Crystal  Symmetry  Theory  Surface energy σ [J m-2]
AlZn2BiNa2Te2O12(112) surface  I41/acd, no. 142  ML-r2SCAN meta-GGA  1.13